Neural-network predictions (not calculations)

ML-HSE06 + spin-orbit coupling run on Cd0.5Mg0.5Te/Cd0.6875Mg0.3125S0.1875Te0.8125 on In0.375Al0.625Sb(001) (remark: this method failed a lab check) finished: hole barrier from the first layer into the second = 0.00 eV
ML-r2SCAN+rVV10 run on MnTe2Se4 [I-4] (remark: without LO-TO splitting) finished: highest zone-center phonon frequency = 222 cm-1